These calculated values have been blurred a little, so none is exact

crystal & symmetry & system & theory & remark & result \\
\hline
diamond cubic Si & Fd-3m & C on Si's site next to interstitial F & approximate HSE06 & - & pairing energy (neutral defects, isolated defects minus complex) 0.28 eV \\
alpha-quartz SiO₂ & P3₂21 & (C_Si–V_Si) defect complex & approximate HSE06 & C_Si–v_Si(-2) has rearranged away from the named sites; the host may rearrange around C_Si–v_Si(-2); C_Si–v_Si(-2) may not be converged; C_Si–v_Si can rearrange into a lower defect; the host may rearrange around v_Si(-2) & pairing energy (C_Si⁰ + V_Si²⁻ ⇌ (C_Si–V_Si)²⁻, isolated defects minus complex) 1.03 eV \\